Crystal; Symmetry; Theory; Result
Ga6(BO3)5Cl3; P6_3/m; ML-r2SCAN; mh (∥ ab) 13 m₀
MgNi4P2; P4_2/mnm; ML-r2SCAN; visible light transmission (VLT) through a 10 nm film 33 %